hexagonal Hf$_{6}$MnV$_{2}$ (P$\bar{6}$2m), Mn–V antisite pair, charge: 0 by ML-r2SCAN meta-GGA => total energy change on exchanging the positions of two nearby atoms 0.09 eV
monoclinic Sr$_{24}$Ga$_{6}$Co$_{3}$Bi$_{2}$Ir (110) (Pm) by ML-r2SCAN+rVV10 => workfunction 2.54 eV
orthorhombic Sr$_{3}$Y$_{9}$Sc$_{2}$In$_{20}$Ir (Pmma) by ML-r2SCAN meta-GGA => plasma frequency ω$_{p}$ 2.48 eV
melt-quenched amorphous 77.3SiO$_{2}$-12.3K$_{2}$O-5.5Na$_{2}$O-4.9P$_{2}$O$_{5}$ (mol%) by ML-r2SCAN with HSE06's shift (remark: a learned potential made the glass; this method failed a lab check) => predicted Tauc gap 6.41 eV
cubic Ag$_{2}$Ca$_{3}$Al$_{2}$F$_{14}$ (I2$_{1}$3) by ML-r2SCAN+rVV10, quasi-harmonic to first order => r2SCAN-calculated average linear thermal expansivity at T = 300 K 18.0 ppm/K
monoclinic Ag$_{2}$PbMnBr$_{8}$ (P2/m) by ML-HSE06 hybrid DFT => predicted band-gap energy 0.00 eV
monoclinic Ge$_{2}$Te$_{3}$ (C2/m), tellurium hopping between interstitial positions, path: the easiest by ML-r2SCAN+rVV10 on a learned potential's paths => migration barrier 0.41 eV
La2Mg16Bi (R3m) by ML-r2SCAN meta-GGA => predicted band-gap energy 0.00 eV